ML estimates for real and hypothetical materials:

Sr3ZnGe2O8 (P-3m1) / ML-r2SCAN / mean electron mass: 0.37 m_e
Li2MgBeF6 (#146) / ML-r2SCAN / hole mass: 14.0 m_e